Output of a DFT surrogate for known or invented materials (not simulated directly).

non-crystalline Mg52N48; ML-DFT-r2SCAN (remark: a learned potential made the glass); energy of formation ΔE_f -0.92 eV atom⁻¹
amorphous Sn49Si38Zn13 oxide; ML-r2SCAN+rVV10 (remark: a learned potential made the glass); energy of formation ΔE_f -2.16 eV atom⁻¹
non-crystalline Si0.89Zr0.11OxNy (N/(N+O) = 0.07); ML-r2SCAN+rVV10 (remark: a learned potential made the glass); energy of formation ΔE_f -2.86 eV atom⁻¹
non-crystalline Zn0.71Sn0.15Al0.09Si0.05O1.245; ML-r2SCAN+rVV10 (remark: a learned potential made the glass); energy of formation ΔE_f -1.85 eV atom⁻¹
non-crystalline Si0.57Sr0.27B0.16O1.65; ML-r2SCAN+rVV10 (remark: a learned potential made the glass); energy of formation ΔE_f -3.02 eV atom⁻¹
amorphous Ta60W33Hf7 oxide; ML-r2SCAN+rVV10 (remark: a learned potential made the glass); energy of formation ΔE_f -2.77 eV atom⁻¹
non-crystalline Mg0.6Ga0.4O1.2; ML-r2SCAN+rVV10 (remark: a learned potential made the glass); energy of formation ΔE_f -2.49 eV atom⁻¹
amorphous Zr47Te33Al20 oxide; ML-r2SCAN+rVV10 (remark: a learned potential made the glass); energy of formation ΔE_f -2.70 eV atom⁻¹
non-crystalline Hf0.35Si0.28La0.2Ta0.17O1.985; ML-r2SCAN+rVV10 (remark: a learned potential made the glass); energy of formation ΔE_f -3.40 eV atom⁻¹
non-crystalline B60H24N8Ti8 (2.464 g/cm3); ML-r2SCAN+rVV10 (remark: a learned potential made the glass); energy of formation ΔE_f -0.11 eV atom⁻¹
a-Co58P25Sc17; ML-DFT-r2SCAN (remark: a learned potential made the glass); energy of formation ΔE_f -0.47 eV atom⁻¹
amorphous Si63Mg37 oxide; ML-r2SCAN+rVV10 (remark: a learned potential made the glass); energy of formation ΔE_f -2.98 eV atom⁻¹